* tetragonal K4MnSe4 (I-42m): ML-r2SCAN+rVV10 elastic constant (C44) 8.3 GPa
* hexagonal BaAg35IrRh8 (P-6m2): ML-r²SCAN elastic constant (C44) 30.6 GPa
* Y2Tl3V3InPd22Pt (P-42m): ML-r²SCAN elastic constant (C44) 63.8 GPa
* hexagonal Zr2CoC (P63/mmc): ML-r²SCAN elastic constant (C44) 53.1 GPa